A fitted model's guesses for known or invented materials

Formula & Functional & Interface dipole [eV] \\
\hline
tetragonal PbTiO$_{3}$(100) deposited on cubic NaBr(110) & ML-r²SCAN+rVV10 & -0.47 \\